Estimated by a model fitted to DFT

Crystal	Theory	Remark	Result
KNbO3(100) (Amm2) on InGaO3(0001) (P6_3/mmc)	ML-predicted r2SCAN+rVV10	-	ideal work of separation (W_sep) 1.62 J/m^2
Fm-3m Ag(111) on R-3 NiTiO3(0001)	ML-predicted r2SCAN+rVV10	this method failed a lab check: work of separation	ideal work of separation (W_sep) 1.29 J/m^2
Fm-3m CoSi2(111) on P63/mmc TiSe(10-10)	ML-predicted r2SCAN+rVV10	-	ideal work of separation (W_sep) 1.43 J/m^2
Nb2Se(100) (C2/m) on Cr2O3(01-12) (R-3c)	ML-predicted r2SCAN+rVV10	this method failed a lab check: work of separation	ideal work of separation (W_sep) 1.74 J/m^2
Pm-3n Mo3Ge(100) on Pnma LaBO3(101)	ML-predicted r2SCAN+rVV10	this method failed a lab check: work of separation	ideal work of separation (W_sep) 1.54 J/m^2
ZrIr3(100) (Pm-3m) on BaMgF4(010) (Cmc2_1)	ML-predicted r2SCAN+rVV10	this method failed a lab check: work of separation	ideal work of separation (W_sep) 1.04 J/m^2
Pb(001) on HfO2(001) (baddeleyite structure)	ML-predicted r2SCAN+rVV10	this method failed a lab check: a work of adhesion's change between two substrates	separation work 0.53 J/m^2
KO(010) (Cmce) on ZnO(10-10) (P6_3mc)	ML-predicted r2SCAN+rVV10	-	ideal work of separation (W_sep) 0.82 J/m^2
Ni3Ge(111) (Pm-3m) on DyH2(111) (Fm-3m)	ML-predicted r2SCAN+rVV10	-	ideal work of separation (W_sep) 2.37 J/m^2
I4/mmm In(001) on Pm-3m RuAl(110)	ML-predicted r2SCAN+rVV10	-	ideal work of separation (W_sep) 2.78 J/m^2
Pm-3m LaPb3(111) on P-3m1 CaMg2As2(0001)	ML-predicted r2SCAN+rVV10	this method failed a lab check: work of separation	ideal work of separation (W_sep) 0.74 J/m^2
CuZn(110) on ZnWO4(010) (wolframite structure)	ML-predicted r2SCAN+rVV10	this method failed a lab check: a work of adhesion's change between two substrates	separation work 0.67 J/m^2
Pt2Ge3(201) (Pnma) on Cu(111) (Fm-3m)	ML-predicted r2SCAN+rVV10	-	ideal work of separation (W_sep) 2.63 J/m^2
V3B2(100) (P4/mbm) on CsPbBr3(010) (Pnma)	ML-predicted r2SCAN+rVV10	this method failed a lab check: work of separation	ideal work of separation (W_sep) 1.86 J/m^2
Pmmn Cu3Ge(001) on Fdd2 Y3Ge5(010)	ML-predicted r2SCAN+rVV10	-	ideal work of separation (W_sep) 1.93 J/m^2
Pt6Si5(001) (P2_1/m) on LaNi2(100) (Fd-3m)	ML-predicted r2SCAN+rVV10	-	ideal work of separation (W_sep) 3.5 J/m^2